Provenance: each value below was estimated by a machine-learned model emulating the named method, and none was calculated or measured. Some random noise has been added.

The ML-r2SCAN result for the segregation energy (best interface site versus semiconductor bulk, negative values favour pile-up) of one vanadium atom in an interstitial position at the boundary between Si(001) and a film of Mo (bcc) (remark: an idealized interface) is -2.44 eV.
The ML-r2SCAN prediction for the bulk-to-interface transfer energy (dopant energy at the best interface site minus that in the semiconductor) of Zr at an interstitial site at the buried interface of Pd (fcc)-covered Si(111) (remark: an idealized interface) is -1.9 eV.
Within ML-r2SCAN, the interfacial segregation energy (energy at the preferred interface site, taking the semiconductor interior as zero) for the Ti interstitial placed at the NbAu2-on-Si(111) interface (remark: an idealized interface) comes to -0.8 eV.
In this work, the interfacial segregation energy for the Ta interstitial located at the Ge(001)/amorphous Sc0.9Si0.1O1.55 boundary (remark: an idealized interface; a learned potential made the glass) at the ML-r2SCAN level is -6.4 eV.
Method: ML-r2SCAN; property: segregation energy (energy change on moving the dopant from inside the semiconductor to its most stable interface site); structure: Al on a host lattice site placed at the Er-on-Si(001) interface (remark: an idealized interface); value: about -1.3 eV.
If ML-r2SCAN is used for an interstitial Ni atom where CoSi meets Si(111) (remark: an idealized interface), the resulting segregation energy (best interface site versus semiconductor bulk, negative values favour pile-up) is about -1.21 eV.
If ML-r2SCAN is used for the Cr interstitial at the Ge(110) face beneath a layer of Y3Si5 (remark: an idealized interface), the resulting interface segregation energy (lowest-energy interface site minus semiconductor bulk site) is -2.50 eV.
For P at a site normally held by Si at the interface of amorphous Al0.6Ti0.4O1.7 on Si(001) (remark: an idealized interface; a learned potential made the glass), we find the ML-r2SCAN interface segregation energy to be -0.9 eV.
ML-r2SCAN puts the segregation energy per dopant atom for the O_i defect at the interface that Si(111) forms with Cd (remark: an idealized interface) at about -0.4 eV.
